ML-r2SCAN+rVV10 with HSE06 band edges predicts that the TaN(10-10) (P-6m2)/CaO(100) (Fm-3m) interface (remark: this method failed a lab check) has an n-SBH of 4.23 eV.
ML-r2SCAN+rVV10 with HSE06 band edges predicts that P63/mmc Zr(10-10) on Pca21 PtGeSe(100), fit 2 (remark: this method failed a lab check) has an n-SBH of 0.21 eV.
ML-r2SCAN+rVV10 with HSE06 band edges gives the LaH<sub>2</sub>(110) (Fm-3m)/MgAl<sub>2</sub>Se<sub>4</sub>(0001) (R-3m) interface (remark: this method failed a lab check) an n-SBH of -0.12 eV.
ML-r2SCAN+rVV10 with HSE06 band edges predicts that the VN(100) (Fm-3m)/MoS<sub>2</sub>(0001) (R3m) interface (remark: this method failed a lab check) has an n-SBH of 0.25 eV.
ML-r2SCAN+rVV10 with HSE06 band edges predicts that the Ag(111) (Fm-3m)/CsICl<sub>2</sub>(11-20) (R-3m) interface (remark: this method failed a lab check) has an n-SBH of 1.15 eV.
ML-r2SCAN+rVV10 with HSE06 band edges predicts that the TiAl(001) (P4/mmm)/Ge(100) (Fd-3m) interface (remark: this method failed a lab check) has an n-SBH of 0.54 eV.
ML-r2SCAN+rVV10 with HSE06 band edges predicts that Fd-3m YRh2(111) on P42/mnm TiO2(100) (remark: this method failed a lab check) has an n-SBH of 0.45 eV.
ML-r2SCAN+rVV10 with HSE06 band edges gives I4/mcm CuAl2(110) on F-43m GaSb(110) (remark: this method failed a lab check) an n-SBH of 0.50 eV.
ML-r2SCAN+rVV10 with HSE06 band edges gives R-3m Ti5Al2C3(0001) on R-3m Bi2Te3(0001) (remark: this method failed a lab check) an n-SBH of -0.71 eV.
ML-r2SCAN+rVV10 with HSE06 band edges gives the NiSi(001) (Pnma)/BN(0001) (P6<sub>3</sub>/mmc) interface (remark: this method failed a lab check) an n-SBH of 2.71 eV.
ML-r2SCAN+rVV10 with HSE06 band edges gives the Ti<sub>5</sub>Te<sub>4</sub>(100) (I4/m)/WO<sub>3</sub>(001) (P4/nmm) interface (remark: this method failed a lab check) an n-SBH of -0.73 eV.
ML-r2SCAN+rVV10 with HSE06 band edges gives the MoO<sub>2</sub>(100) (P4<sub>2</sub>/mnm)/KZnF<sub>3</sub>(100) (Pm-3m) interface, lattice match 3 (remark: this method failed a lab check) an n-SBH of 3.28 eV.
ML-r2SCAN+rVV10 with HSE06 band edges gives the VN(100) (Fm-3m)/K<sub>3</sub>Sb(0001) (P6<sub>3</sub>/mmc) interface, lattice match 4 (remark: this method failed a lab check) an n-SBH of 0.51 eV.
ML-r2SCAN+rVV10 with HSE06 band edges gives the TaAs<sub>2</sub>(100) (C2/m)/GaSb(100) (F-43m) interface (remark: this method failed a lab check) an n-SBH of 0.59 eV.
ML-r2SCAN+rVV10 with HSE06 band edges gives the V<sub>3</sub>Sb(111) (Pm-3n)/ZnS(110) (F-43m) interface (remark: this method failed a lab check) an n-SBH of 1.23 eV.
ML-r2SCAN+rVV10 with HSE06 band edges gives the TaIr<sub>3</sub>(100) (Pm-3m)/Ag<sub>2</sub>BaSnS<sub>4</sub>(001) (I222) interface (remark: this method failed a lab check) an n-SBH of 1.09 eV.
ML-r2SCAN+rVV10 with HSE06 band edges predicts that P42/n Hf3Ge(100) on C2/m NiPS3(001) (remark: this method failed a lab check) has an n-SBH of 1.25 eV.
ML-r2SCAN+rVV10 with HSE06 band edges gives the ZrN(100) (Fm-3m)/TeO<sub>2</sub>(100) (P4<sub>1</sub>2<sub>1</sub>2) interface (remark: this method failed a lab check) an n-SBH of 1.40 eV.
ML-r2SCAN+rVV10 with HSE06 band edges predicts that the In(101) (I4/mmm)/SrTiN<sub>2</sub>(001) (P4/nmm) interface (remark: this method failed a lab check) has an n-SBH of 0.39 eV.
ML-r2SCAN+rVV10 with HSE06 band edges predicts that the Ta<sub>3</sub>B<sub>2</sub>(100) (P4/mbm)/Y<sub>2</sub>O<sub>3</sub>(110) (Ia-3) interface (remark: this method failed a lab check) has an n-SBH of 1.28 eV.
ML-r2SCAN+rVV10 with HSE06 band edges gives the Sr(10-10) (P6<sub>3</sub>/mmc)/Ag<sub>2</sub>BaSnS<sub>4</sub>(001) (I222) interface (remark: this method failed a lab check) an n-SBH of 0.29 eV.
ML-r2SCAN+rVV10 with HSE06 band edges predicts that Fm-3m Au(100) on C2/c Y2SiO5(20-1) (remark: this method failed a lab check) has an n-SBH of 3.43 eV.
ML-r2SCAN+rVV10 with HSE06 band edges gives the Cu<sub>3</sub>Al(100) (Pmmn)/Ge<sub>2</sub>Sb<sub>2</sub>Te<sub>5</sub>(0001) (P-3m1) interface (remark: this method failed a lab check) an n-SBH of 0.01 eV.
ML-r2SCAN+rVV10 with HSE06 band edges gives the Ni<sub>5</sub>Ge<sub>3</sub>(100) (C2)/GeTe(11-20) (R3m) interface (remark: this method failed a lab check) an n-SBH of 0.67 eV.